Crystal; Symmetry; System; Functional; Remark; Result
ZnCuSi2O6; C2/c; -; ML-r2SCAN+U, with HSE06's ε∞; -; static ε_r 7.0
rhombohedral Y6WO12(10-11) with a cubic palladium(111) overlayer; -; -; ML-r2SCAN+rVV10; this method failed a lab check; work of interfacial separation 1.37 J/m^2
amorphous P0.7Ta0.3O2.5 on SiGe; -; -; ML-r2SCAN with hybrid band edges; "a learned potential made the glass; this method failed a lab check"; CBM of P0.7Ta0.3O2.5 relative to SiGe 2.15 eV
Cd4Te3Se; I-42m; (101) surface; ML-r2SCAN+rVV10; -; ionisation energy 5.65 eV
RbBiCoCl6; Pba2; -; ML-r2SCAN+U+rVV10; -; predicted electronic band gap 3.28 eV
Y3Mn2RhPt2Zn; Amm2; -; ML-DFT (r2SCAN); -; predicted electronic band gap 0.00 eV
InGeSeS; P-3m1; -; ML-r2SCAN+rVV10; without LO-TO splitting; highest optical phonon frequency at Γ 327 cm-1
La2Se3 (dilanthanum triselenide); Fddd; La_i defect; ML-r2SCAN+rVV10 with HSE06 band edges; further charges may be stable; charge-state transition level (1+/0) referenced to the VBM 2.32 eV
LiHg2InS4; I-4; -; ML-DFT (r2SCAN); -; bulk modulus B 49.8 GPa
Li2MgHf2N4; P63/mmc; neutral V_N defect, N-rich regime; ML-DFT (r2SCAN); -; E_form 4.11 eV
ML molybdenum ditelluride on an antimony(01-12) electrode; -; -; ML-r2SCAN+rVV10; -; W_ad (unrelaxed) 0.37 J/m^2
magnesium/α-Ga2O3(0001) Schottky contact; -; -; ML-r2SCAN with HSE06 band edges; this method failed a lab check; n-type SBH -0.19 eV
Al0.0625Ga0.9375As0.5625Sb0.4375/Al0.5Ga0.5As0.125Sb0.875 on InAs(001); -; -; ML-HSE06 + SOC; this method failed a lab check; CBM of Al0.5Ga0.5As0.125Sb0.875 relative to Al0.0625Ga0.9375As0.5625Sb0.4375 0.77 eV
Y5FeAg2; Pbam; (010)-oriented surface; ML-DFT (r2SCAN); -; r²SCAN adsorption energy of O -3.58 eV
LuMnSb; F-43m; -; ML-DFT (r2SCAN); -; predicted electronic band gap 0.00 eV
V3Pt/aluminum phosphide (001) Schottky contact; -; -; ML-DFT (r2SCAN); -; areal energy density of the interface 1.00 J/m^2
RbPbF5; Pmn21; -; ML-r2SCAN+rVV10; -; ΔE_f -2.47 eV per atom
ruthenium dioxide (110) (rutile structure) with a copper(111) overlayer; -; -; ML-r2SCAN+rVV10; this method failed a lab check; work of separation (WoS) 1.99 J/m^2
silica/HfNi interface; -; -; ML-DFT (r2SCAN); "a learned potential made the glass; this method failed a lab check"; effective gate work function φ_m,eff 3.79 eV
Zr2Ga/indium phosphide (001) Schottky contact; -; -; ML-r2SCAN with HSE06 band edges; this method failed a lab check; n-type SBH 0.29 eV
β-wolfram; -; Sc as a dilute alloying solute; ML-DFT (r2SCAN); -; heat of solution with respect to the pure elemental solute 0.52 eV
hafnium oxide/crystalline IrNb interface; -; -; ML-DFT (r2SCAN); a learned potential made the glass; W_sep (unrelaxed) 3.78 J/m^2
LiNb13O33; C2/m; -; ML-DFT (r2SCAN); -; static ε_r 32.9
PbHfO3/Sr0.5Ca0.5Sn0.25Ti0.75O3 on SrTiO3(001); -; -; an ML model of a dielectric-dependent hybrid + SOC; this method failed a lab check; VBM of PbHfO3 relative to Sr0.5Ca0.5Sn0.25Ti0.75O3 1.02 eV
Sc2Ga5CuO2; P4/mbm; (110) surface; ML-DFT (r2SCAN); -; work function Φ 3.78 eV
Ca2CoSe2Ir2B4; Fmmm; -; ML-DFT (r2SCAN); -; ΔE_f -0.69 eV per atom
amorphous Zn15Se85; -; -; ML-r2SCAN+rVV10; a learned potential made the glass; dens. 4.39 g/cm³
AuBr3 homobilayer; -; -; ML-r2SCAN+rVV10; this method failed a lab check; interlayer separation energy 0.226 J/m^2
La10Mg3Si7; Pmmm; -; ML-DFT (r2SCAN); -; predicted electronic band gap 0.00 eV
Ta2NbFe12Rh3; Pm; -; ML-DFT (r2SCAN); -; ΔE_f -0.11 eV per atom
Mn2AlB2 (manganese aluminium boride); Cmmm; neutral V_B defect, B-rich regime; ML-DFT (r2SCAN); -; E_form 1.47 eV
DyCoSn2; P-1; neutral V_Sn defect, Sn-rich regime; ML-DFT (r2SCAN); -; E_form 1.32 eV